* HgMg3O4 [Cmmm, orthorhombic], O-site N: ML-r2SCAN with HSE06 band edges (remark: further charges may be stable) (+1/0) charge transition level above the VBM 0.7 eV
* ZnSiP2 (zinc silicon phosphide) [I-42d, tetragonal], P-site C, under the most favorable growth conditions for the defect: ML-r2SCAN with HSE06 band edges (remark: further charges may be stable) formation energy with the Fermi level at midgap 1.5 eV
* KNbO3/Pb0.5Ba0.5SnO3 heterojunction, strained to PbSnO3 (001): an ML model of a dielectric-dependent hybrid + spin-orbit coupling (remark: this method failed a lab check) conduction band discontinuity ΔEc (positive if higher in Ba0.5Pb0.5SnO3) 0.1 eV
* IrGd4Te3 [R-3m, rhombohedral]: ML-r2SCAN+rVV10 formation enthalpy -1.4 eV per atom
* SrVO3/β-Ga2O3(100) Schottky junction: ML-r2SCAN with HSE06 band edges (remark: this method failed a lab check) n-SBH 0.9 eV
* SiO2/HfO2 (amorphous, oxide dipole layer with Zr/Mo = 75/25): ML-r2SCAN (remark: a learned potential made the glass; this method failed a lab check; the HfO2 is largely crystalline) threshold voltage shift ΔVth -0.14 V
* Zn2In2S5 (2L): ML-r2SCAN+rVV10 (remark: this method failed a lab check) work of separation W_sep 0.52 J/m2
* As(0001)/ML HfS2: ML-r2SCAN+rVV10 unrelaxed work of adhesion 0.3 J/m2
* GaP0.625As0.375/Mg0.9375Hg0.0625Te heterojunction, strained to Zn0.125Cd0.875Se (001): ML-HSE06 + spin-orbit coupling (remark: this method failed a lab check) conduction band discontinuity ΔEc (positive if higher in Hg0.0625Mg0.9375Te) 1.1 eV
* amorphous Si72Al14Bi10Ni4 oxide: ML-r2SCAN with HSE06's shift (remark: a learned potential made the glass; this method failed a lab check) estimated Tauc band gap 5.2 eV
* amorphous Nb58In42 oxide: ML-r2SCAN+rVV10 (remark: a learned potential made the glass) elastic modulus 85 GPa
* SiO2(001) (P4_32_12)/orthorhombic YCuS2(101) interface: ML-r2SCAN+rVV10 (remark: this method failed a lab check) W_sep 1.5 J/m2
* C6H8CuIN2 [P2_1/c, monoclinic]: ML-r2SCAN+rVV10 estimated bandgap energy 1.7 eV
* AlBiBaO4 [P2_1/m, monoclinic]: ML-r2SCAN hole effective mass mh* 5 mₑ
* RhIn6ZnO12 [R-3, rhombohedral]: ML-r2SCAN estimated bandgap energy 0.3 eV
* thortveitite-type indium disilicate, (101) slab, from the bulk band edges: ML-r2SCAN VBM depth below vacuum 8.0 eV
* a-HfO2 with a crystalline IrMo overlayer, with 7 O/nm² at the interface: ML-r2SCAN (remark: a learned potential made the glass; this method failed a lab check) Φm,eff 5.3 eV
* Au (gold), dilute-limit Mn incorporation: ML-r2SCAN dissolution energy from the elemental solute -0.9 eV
* SiO2/HfO2 (amorphous, oxide dipole layer with Be/V = 75/25): ML-r2SCAN (remark: a learned potential made the glass; this method failed a lab check; the HfO2 is largely crystalline) threshold voltage shift ΔVth 0.09 V
* SnRbTlO3 [C2/m, monoclinic]: ML-r2SCAN+rVV10 electron effective mass 0.6 mₑ
* Sr7La3Co3Rh14 [P-1], neutral Rh vacancy, Rh-rich: ML-r2SCAN defect formation energy 0.7 eV
* Cs3KSr2P8O24 [I-4]: ML-HSE06 estimated bandgap energy 7.2 eV
* Al4HgAs4Te [R3m, rhombohedral]: ML-HSE06 estimated bandgap energy 1.3 eV
* HfRhSr2S6 [P2_1/c, monoclinic], (11-2) slab: ML-r2SCAN E_vac − EF 5.6 eV
* Bi2RhZn [P-3m1, trigonal], (02-21) slab: ML-r2SCAN E_vac − EF 4.2 eV
* La4Ru2Ag [P1]: ML-r2SCAN G 14 GPa
* C17H15BrO4 [P-1, triclinic]: ML-r2SCAN+rVV10 estimated bandgap energy 2.9 eV
* amorphous gallium-arsenic-selenium (5 at.% Ga, 32 at.% As and 63 at.% Se): ML-r2SCAN+D3 (remark: a learned potential made the glass) estimated electronic band gap ignoring tail states 1.6 eV
* GaCdZnAlS5 [Cc, monoclinic], (11-1) slab: an ML model of the study of adsorption in HSE06+D4 (starting from r2SCAN+rVV10's structures) ΔE_C* (HSE06+D4) 4.6 eV
* PdTi6Ge [P-6m2, hexagonal]: ML-r2SCAN G 43 GPa
* In0.1875Al0.125Ga0.6875Sb/GaSb heterojunction, strained to InAs (001): ML-HSE06 + spin-orbit coupling (remark: this method failed a lab check) valence band discontinuity ΔEv (positive if higher in In0.1875Al0.125Ga0.6875Sb) 0.0 eV
* SnGaAgSiP4 [I-4, tetragonal], (100) slab: ML-r2SCAN VBM depth below vacuum 5.3 eV